None of the values below was calculated or measured; each is a machine-learned estimate of what the named method would yield. Some random noise has been added.

Q: What is the estimated r2SCAN segregation energy (final minus initial energy as the dopant leaves the semiconductor interior for the best interface site) for W at an interstitial site at the interface of VB (relaxed from COD 2107291) on Ge(001) (remark: an idealized interface)? A: about -4.6 eV.
In estimated r2SCAN, the dopant segregation energy (positive if the dopant prefers the semiconductor interior to every interface site) associated with an extra Cl atom between lattice sites at the interface of Er on Si(001) (remark: an idealized interface) is -5.5 eV.
Density functional theory with estimated r2SCAN puts the segregation energy (energy change on moving the dopant from inside the semiconductor to its most stable interface site) for B occupying one Si site at an interface site in the Al/Si(111) stack (remark: an idealized interface) at -0.4 eV.
With exchange and correlation described by estimated r2SCAN, the bulk-to-interface segregation energy for the Cu interstitial sitting between the TiSi film and the Ge(111) surface (remark: an idealized interface) is -1.5 eV.
The table lists the estimated r2SCAN segregation energy per dopant atom for Se at a site normally held by Si in the interfacial region of Nb3Ge/Si(111) (remark: an idealized interface) as -2.10 eV.
We report the estimated r2SCAN bulk-to-interface segregation energy for an interface between WB and Si(110) containing N at an interstitial site (remark: an idealized interface) as -1.3 eV.
Within estimated r2SCAN, the segregation energy for the NbGe2/Si(001) heterointerface hosting substitutional C on the Si site (remark: an idealized interface) comes to -0.6 eV.
The interface segregation energy (lowest-energy interface site minus semiconductor bulk site) that estimated r2SCAN assigns to interstitial Mn at an interface site in the Mo/Si(111) stack (remark: an idealized interface) is about -1.8 eV.
Entry for the Co_i defect at the buried interface of NbSi2 (CrSi2 type)-covered SiGe(001) (remark: an idealized interface): estimated r2SCAN segregation energy = -3.3 eV.
What does estimated r2SCAN give for the segregation energy per atom (most stable interface position minus a position inside the semiconductor) of an interface between IrGa and Si(111) containing a substitutional Zn atom (remark: an idealized interface)? about -1.5 eV.
With exchange and correlation described by estimated r2SCAN, the energy of segregation (dopant at the optimal interface site minus dopant in the semiconductor) for an extra Zn atom between lattice sites at the interface that SiGe(110) forms with Ca5Ge3 (remark: an idealized interface) is -2.6 eV.
For an interface between PdGe (MnP type) and Ge(001) containing Bi substituting for Ge (remark: an idealized interface), estimated r2SCAN gives the solute segregation energy (energy with the dopant at its preferred interface site less that with it in the semiconductor) as -1.2 eV.
Modelling Fe at an interstitial site at the amorphous La0.8Si0.2O1.6/Si(001) interface (remark: an idealized interface; a learned potential made the glass) with estimated r2SCAN, one finds that the interfacial dopant segregation energy is about -0.6 eV.
The solute segregation energy (energy with the dopant at its preferred interface site less that with it in the semiconductor) obtained with estimated r2SCAN for In on a host lattice site at the interface between TiSi2 and SiGe(110) (remark: an idealized interface) is about -0.4 eV.
What does estimated r2SCAN give for the bulk-to-interface transfer energy (dopant energy at the best interface site minus that in the semiconductor) of a single Mn interstitial at the interface that SiGe(110) forms with Nb (remark: an idealized interface)? about -2.3 eV.
In estimated r2SCAN, the bulk-to-interface transfer energy (dopant energy at the best interface site minus that in the semiconductor) associated with WB on Si(110) with interstitial Mo at the interface (remark: an idealized interface) is -2.29 eV.
Estimated r2SCAN | an interface between amorphous La2O3 and Si(001) containing the Cr interstitial (remark: an idealized interface; a learned potential made the glass) | dopant segregation energy (best interface site relative to the semiconductor interior, negative if the interface is preferred) | about 0.1 eV
